A fitted model's guesses for materials that may not exist (not calculations).

Calculations on S migration by the vacancy mechanism in Sr2P2S6 (P21/c) (charge: -2, path: the easiest) with ML-r2SCAN on a learned potential's paths yield an Em of 0.83 eV. Calculations on the LaAlxSc1−xO3 (x = 0.5)–NaTaO3 heterointerface on BaSn0.25Ti0.75O3(001) with an ML model of a dielectric-dependent hybrid + spin-orbit coupling (remark: this method failed a lab check) yield a conduction band lineup (NaTaO3 measured from LaAl0.5Sc0.5O3) of -2.22 eV.